At the ML-r2SCAN+U and HSE06 level, Ca9Ni7O21 in R-3c shows an electronic permittivity of 4.87.
According to ML-r2SCAN+U and HSE06, Mn3MoO6 in R-3 has an electronic permittivity of 5.90.
At the ML-r2SCAN+U and HSE06 level, Cd2Mn3O8 in C2/m shows an electronic permittivity of 5.62.
At the ML-HSE level, Sr3As4S9 in Pna21 shows an electronic permittivity of 6.11.
At the ML-HSE level, Cd4ZnBe3S8 in C2 shows an electronic permittivity of 5.18.
According to ML-r2SCAN and PBEsol, NaGdSe2 in R-3m has an electronic permittivity of 6.22.
At the ML-r²SCAN level, Mg7Be15Ga2Te24 in P1 shows an electronic permittivity by r2SCAN of 7.03.
At the ML-HSE level, BiSnSe2I in Aea2 shows an electronic permittivity of 12.2.
At the ML-r²SCAN level, Rb3CaCd2F9 in P-3m1 shows an electronic permittivity of 2.22.
At the ML-r²SCAN level, Ga2Al3SI9 in P1 shows an electronic permittivity of 4.06.
According to ML-r2SCAN+U and HSE06, BaScSnWO5N in Cm has an electronic permittivity of 5.13.
According to ML-r²SCAN, LiAlSiS4 in P-1 has an electronic permittivity by r2SCAN of 4.09.
At the ML-HSEsol level, KNb2BiSe10 in Pc shows an electronic permittivity of 8.0.
At the ML-r2SCAN+U+rVV10 and HSE06 level, LiMn7Pb3I21 in C2/m shows an electronic permittivity of 4.87.
At the ML-HSE06, on the structure from r2SCAN+U level, La4Au2O9 in P-1 shows an electronic permittivity in HSE06 of 4.60.
At the ML-HSE level, NaLi4CuCo3Si3O12 in Pc shows an electronic permittivity of 2.97.
According to ML-HSE06, on the structure from r2SCAN, Be3Sc2Hf3O12 in Ia-3d has an electronic permittivity in HSE06 of 3.89.
At the ML-r²SCAN level, Mg4ZrS5 in P6_3/mmc shows an electronic permittivity by r2SCAN of 8.0.
According to ML-HSE, VLiF6 in P2_12_12 has an electronic permittivity of 2.35.
According to ML-HSE06+D3, GaCrSe3 in P6_3/m has an electronic permittivity of 7.91.
According to ML-HSE, Ra2FeWO6 in I4/mmm has an electronic permittivity of 4.66.
According to ML-r²SCAN, kesterite Ag2ZnGeSe4 has an electronic permittivity of 8.4.
At the ML-HSE06, on the structure from r2SCAN+U level, HfSnGeO4 in P2_1/c shows an electronic permittivity of 5.15.
At the ML-r2SCAN+U level, Sr2CoNbO6 in Fm-3m shows an electronic permittivity of 5.59.
According to ML-r2SCAN and r2SCAN+rVV10, KRbTe in Pnma has an electronic permittivity of 3.63.
At the ML-r²SCAN level, CdGa4PdO9 in I2_12_12_1 shows an electronic permittivity by r2SCAN of 4.92.
According to ML-r²SCAN, diarsenic pentoxide in Cm has an electronic permittivity by r2SCAN of 3.39.
At the ML-HSE level, ferrous fluoride in P2_1/c shows an electronic permittivity of 2.39.
At the ML-HSEsol level, Ag2Hg3Ga2Te2Cl6 in P-1 shows an electronic permittivity of 4.91.
At the ML-r²SCAN level, PrInSe3 in R3m shows an electronic permittivity by r2SCAN of 7.48.
According to ML-r2SCAN and HSE06, double perovskite Sr2InOsO6 has an electronic permittivity of 4.63.
At the ML-HSE level, CuAl5Se8 in P1 shows an electronic permittivity of 5.68.